Within ML-r2SCAN, La₃Ge₆N₁₁ (space group P4bm) is found to have a vibrational Helmholtz energy A_vib at 100 K of 71.7 meV/atom.